At the ML-BEEF-vdW, on RPBE's structures level, the Ga$_3$CuTa$_2$ (11$\bar{2}$0) surface [P6$_3$/mmc, No. 194] shows a ΔE$_{ads}$ of H* (DFT, BEEF-vdW) of -0.6 eV.
According to ML-r2SCAN+rVV10, Ta2V3PoRuPb [P63/mmc] has a plasma frequency of 2.2 eV.
According to ML-HSE06, on the structure from r2SCAN+rVV10, Sn$_4$Ge$_2$Pb$_3$Se$_5$S$_{10}$ [P$\bar{1}$, No. 2] has an optical dielectric constant ε$_∞$ calculated with HSE06 of 7.3.
At the ML-HSE06 level, Hf$_2$Mg$_3$B$_{18}$Pb$_4$C [Cm, No. 8] shows an estimated energy band gap of 0.0 eV.